Estimates for ideal, clean interfaces

{"formula": "cubic BaZrO3(110)/rhombohedral InF3(01-12) interface", "xc": "surrogate r2SCAN+rVV10", "ideal work of separation [J m⁻²]": 2.13}
{"formula": "P63/mmc Co(10-11) on C2/m Ni3Sn4(100)", "xc": "surrogate r2SCAN+rVV10", "ideal work of separation [J m⁻²]": 3.06}
{"formula": "hexagonal Si3N4(10-10)/cubic NaCl(110) interface", "xc": "surrogate r2SCAN+rVV10", "ideal work of separation [J m⁻²]": 0.76}
{"formula": "CoAl(110)/Zr-terminated CaZrO3(010) (orthorhombic perovskite type)", "xc": "surrogate r2SCAN+rVV10", "remark": "this method failed a lab check: a work of adhesion's change between two substrates", "ideal work of separation [J m⁻²]": 1.44}
{"formula": "R-3m NaErS2(10-14) on Fm-3m BaO(100)", "xc": "surrogate r2SCAN+rVV10", "ideal work of separation [J m⁻²]": 1.03}
{"formula": "orthorhombic Ru5Si3(100)/hexagonal Ti3AlC2(0001) interface", "xc": "surrogate r2SCAN+rVV10", "ideal work of separation [J m⁻²]": 5.04}
{"formula": "tetragonal OsAl2(101)/rhombohedral B6As(10-11) interface", "xc": "surrogate r2SCAN+rVV10", "ideal work of separation [J m⁻²]": 3.43}
{"formula": "monoclinic LuTaO4(010)/rhombohedral TlBiTe2(0001) interface", "xc": "surrogate r2SCAN+rVV10", "ideal work of separation [J m⁻²]": 0.32}